Estimates, from a fitted model

Columns: ML-estimated elastic constant c12 [GPa]; ML-estimated thermal conductivity [W/(m K)]; ML-estimated characteristic Debye temperature [kelvin]
RbIF4, 13.5 0.69 162
I₄KY, 8.2 0.64 115
Cl₁₃Cs₃Sb₂, 6.1 0.66 127
In₂Mo₅Si, 122 12 355
Nb₆.₅₉Ni₆.₄₁, 144 23 344
MnAlAg2, 85 45 252
AgSi₂, 58 11 350
Cd₂Pd, 64 80 206